| compound | symmetry | case | method | result |
|---|---|---|---|---|
| tetragonal HfZn2O4 | P4_122 | T/K = 300 | ML-r2SCAN meta-GGA | κ_L 5 W m-1 K-1 |
| triclinic Ga2Ti3WP6N24 | P1 | - | ML-r²SCAN+U shifted to the HSE06 gap | direct optical absorption onset E_onset at 10 μm⁻¹ 2.1 eV |
| tetragonal Mn3Rh4As | P4/mmm | - | ML-r2SCAN meta-GGA | volume-normalized absorption cross section of a small nanosphere in water (700–1350 nm) 4.1 μm²/μm³ |
| YAg2 | P6/mmm | - | ML-r2SCAN meta-GGA | lowest bulk plasmon energy 10 eV |